{"compound": "InxGa1−xAs (x = 0.875)/InxGa1−xP (x = 0.375) heterojunction grown on GaSb(001)", "method": "ML-HSE06 + spin-orbit coupling", "remark": "this method failed a lab check", "conduction-band edge of In0.375Ga0.625P above that of In0.875Ga0.125As [eV]": 0.5}
{"compound": "In0.8125Al0.1875As0.25P0.75/MgS1−xSex (x = 0.875) heterojunction grown on InAs0.125P0.875(001)", "method": "ML-HSE06 + spin-orbit coupling", "remark": "this method failed a lab check", "conduction-band edge of MgS0.125Se0.875 above that of In0.8125Al0.1875As0.25P0.75 [eV]": 0.6}
{"compound": "AlAs0.4375P0.5625/Al0.125Ga0.875As on GaAs(110)", "method": "ML-HSE06 + spin-orbit coupling", "remark": "this method failed a lab check", "conduction-band edge of Al0.125Ga0.875As above that of AlAs0.4375P0.5625 [eV]": 0.2}
{"compound": "Si1−xGex (x = 0.3125)/Si0.84375Ge0.0625Sn0.09375 heterojunction grown on Si0.5Ge0.5(001)", "method": "ML-HSE06 + spin-orbit coupling", "remark": "this method failed a lab check", "conduction-band edge of Si0.84375Ge0.0625Sn0.09375 above that of Si0.6875Ge0.3125 [eV]": 0.0}
{"compound": "InAs1−xPx (x = 0.9375)/InxAl1−xAs (x = 0.0625) heterojunction grown on InP(001)", "method": "ML-HSE06 + spin-orbit coupling", "remark": "this method failed a lab check", "conduction-band edge of In0.0625Al0.9375As above that of InAs0.0625P0.9375 [eV]": 0.4}
{"compound": "Zn0.6875Cd0.3125Se/Zn0.5625Mg0.4375S0.3125Se0.5Te0.1875 on GaAs(001)", "method": "ML-HSE06 + spin-orbit coupling", "remark": "this method failed a lab check", "conduction-band edge of Zn0.5625Mg0.4375S0.3125Se0.5Te0.1875 above that of Zn0.6875Cd0.3125Se [eV]": 0.5}
{"compound": "In0.6875Ga0.3125As0.3125P0.6875/InxAl1−xAs (x = 0.75) heterojunction grown on Ge(110)", "method": "ML-HSE06 + spin-orbit coupling", "remark": "this method failed a lab check", "conduction-band edge of In0.75Al0.25As above that of In0.6875Ga0.3125As0.3125P0.6875 [eV]": -0.1}
{"compound": "Si0.75Ge0.25/Si0.5Ge0.5 on Ge(110)", "method": "ML-HSE06 + spin-orbit coupling", "remark": "this method failed a lab check", "conduction-band edge of Si0.5Ge0.5 above that of Si0.75Ge0.25 [eV]": 0.2}
{"compound": "Si1−xSnx (x = 0.0625)/Si1−xSnx (x = 0.09375) heterojunction grown on Si0.25Ge0.75(110)", "method": "ML-HSE06 + spin-orbit coupling", "remark": "this method failed a lab check", "conduction-band edge of Si0.90625Sn0.09375 above that of Si0.9375Sn0.0625 [eV]": 0.0}
{"compound": "Mg0.3125Cd0.125Zn0.5625O/InxGa1−xN (x = 0.125) heterojunction grown on Mg0.1875Zn0.8125O(10−10)", "method": "ML-HSE06 + spin-orbit coupling", "remark": "this method failed a lab check", "conduction-band edge of In0.125Ga0.875N above that of Mg0.3125Cd0.125Zn0.5625O [eV]": -0.1}
{"compound": "In0.3125Ga0.6875P/Al0.1875Ga0.8125As0.1875P0.8125 on GaP(001)", "method": "ML-HSE06 + spin-orbit coupling", "remark": "this method failed a lab check", "conduction-band edge of Al0.1875Ga0.8125As0.1875P0.8125 above that of In0.3125Ga0.6875P [eV]": 0.0}
{"compound": "In0.3125Al0.0625Ga0.625P/In0.5Al0.5As0.5Sb0.5 heterojunction grown on GaAs0.5Sb0.5(001)", "method": "ML-HSE06 + spin-orbit coupling", "remark": "this method failed a lab check", "conduction-band edge of In0.5Al0.5As0.5Sb0.5 above that of In0.3125Al0.0625Ga0.625P [eV]": 0.3}